Surrogate-model predictions

α-alumina, sodium substitutional on aluminum complexed with a zirconium substitutional on aluminum; surrogate DFT-HSE06; binding energy (positive if they attract) (Na_Al(+1) + Zr_Al(+1) → Na_Al–Zr_Al(+2)) 0.11 eV
hafnon (hafnium silicate), fluorine substitutional on oxygen complexed with a scandium substitutional on hafnium; ML-predicted DFT-HSE06; binding energy (positive if they attract) (Fermi level at the valence band's top) 0.18 eV
wurtzite gallium nitride, aluminum substitutional on gallium complexed with the cobalt interstitial; ML-predicted DFT-HSE06 (remark: shallow levels aren't counted); transition level above valence band (+3/+2) 0.08 eV
monoclinic ZrO2 (P21/c), Sn on Zr's site next to interstitial O; ML-estimated DFT-HSE06; binding energy (positive if they attract) (Sn_Zr(0) + O_i(0) → Sn_Zr–O_i(0)) -0.01 eV
monoclinic hafnium oxide (P2₁/c), silver substitutional on hafnium complexed with the iron interstitial; ML-predicted DFT-HSE06; binding energy (positive if they attract) (Fermi level at mid-gap) 1.96 eV
bixbyite scandium oxide, copper hopping between interstitial positions, q=+2; ML-DFT-r2SCAN; migration barrier 1.11 eV
wurtzite zinc oxide, yttrium substitutional on zinc complexed with a zinc self-interstitial; ML-DFT-HSE06; binding energy (positive if they attract) (between neutral defects) -0.24 eV
diamond-cubic carbon, zinc hopping between interstitial positions, q=+1; ML-predicted DFT-r2SCAN; migration barrier 0.9 eV
cuprous oxide (Pn3̄m), chlorine substitutional on oxygen complexed with a lutetium substitutional on copper; ML-estimated DFT-HSE06; binding energy (positive if they attract) (Cl_O(-1) + Lu_Cu(+2) → Cl_O–Lu_Cu(+1)) 1.34 eV
2H-tungsten diselenide (P6₃/mmc), calcium substitutional on tungsten complexed with a phosphorus substitutional on selenium; estimated DFT-HSE06; binding energy (positive if they attract) (Ca_W(-1) + P_Se(-1) → Ca_W–P_Se(-2)) -0.13 eV
zincblende gallium antimonide, boron hopping between interstitial positions, q=0; ML-estimated DFT-r2SCAN; migration barrier 0.66 eV
romarchite (tin monoxide), sodium substitutional on tin complexed with the carbon interstitial; ML-predicted DFT-HSE06; binding energy (positive if they attract) (between neutral defects) 1.4 eV
CuAu-I ordered InGaAs₂ (P4̄m2), iron interstitial complexed with the lithium interstitial, ordered alloy structure; ML-DFT-HSE06 (remark: shallow levels aren't counted); transition level above valence band (+2/+1) 0.27 eV
zinc-blende GaAs (F-43m), Br on As's site next to Ga on As's site; surrogate DFT-HSE06; binding energy (positive if they attract) (Fermi level at mid-gap) 1.1 eV
diamond-cubic silicon, vacancy-mediated bismuth diffusion on the silicon sublattice, q=-2; ML-estimated DFT-r2SCAN; migration barrier 1.78 eV
2H-molybdenum disulfide, indium substitutional on molybdenum complexed with a niobium substitutional on molybdenum; ML-estimated DFT-HSE06; binding energy (positive if they attract) (Fermi level at the conduction band's bottom) -0.89 eV
alpha-quartz SiO2 (P3221), Na on Si's site next to Sn on Si's site; ML-predicted DFT-HSE06; binding energy (positive if they attract) (Na_Si(0) + Sn_Si(0) → Na_Si–Sn_Si(0)) 0.86 eV
rutile germanium dioxide (P4₂/mnm), scandium substitutional on germanium complexed with the nitrogen interstitial; estimated DFT-HSE06 (remark: shallow levels aren't counted); transition level above valence band (0/-1) 2.4 eV
BAs (F-43m), Pt migration by the interstitial mechanism, zinc-blende, charge +1; ML-predicted DFT-r2SCAN; migration barrier 1.17 eV
ZB indium phosphide, beryllium substitutional on indium complexed with a carbon substitutional on phosphorus; ML-estimated DFT-HSE06; binding energy (positive if they attract) (Fermi level at the conduction band's bottom) -0.63 eV
rutile titanium dioxide, vanadium hopping between interstitial positions, q=+3; ML-predicted DFT-r2SCAN; migration barrier 1.1 eV
HZO (Pc), silicon substitutional on hafnium complexed with a zinc substitutional on hafnium, ordered alloy structure; ML-predicted DFT-HSE06; binding energy (positive if they attract) (Si_Hf(-2) + Zn_Hf(-2) → Si_Hf–Zn_Hf(-4)) -0.01 eV
boron nitride (F4̄3m), lanthanum substitutional on boron complexed with a sulfur substitutional on nitrogen; estimated DFT-HSE06 (remark: shallow levels aren't counted); transition level above valence band (+2/+1) 0.52 eV
wurtzite aluminum nitride (P6₃mc), zirconium substitutional on aluminum complexed with the nickel interstitial; ML-estimated DFT-HSE06 (remark: shallow levels aren't counted); transition level above valence band (0/-1) 5.01 eV